Machine-learning estimates, not calculations

| compound | theory | remark | separation work [J/m²] |
|---|---|---|---|
| R-3c LaCuO3(01-12) on Pm-3m CuAu3(100) | estimated r²SCAN+rVV10 | - | 2.71 |
| Rh(100) on HfSi2(010) | estimated r²SCAN+rVV10 | - | 5.5 |
| Pnma BaI2(100) on P21/c TaON(100) | estimated r²SCAN+rVV10 | - | 0.67 |
| ScPd3(110) on ThN(111) | estimated r²SCAN+rVV10 | - | 3.92 |
| Rh(111) on cubic La(111) | estimated r²SCAN+rVV10 | - | 4.38 |
| P63/mmc Os(0001) on F-43m YPtSb(100) | estimated r²SCAN+rVV10 | this method failed a lab check: work of separation | 2.6 |
| PtSn(10-11) on LaH2(110) | estimated r²SCAN+rVV10 | - | 2.29 |
| Im-3m Cs(110) on Pm-3m MgPd(110) | estimated r²SCAN+rVV10 | - | 0.77 |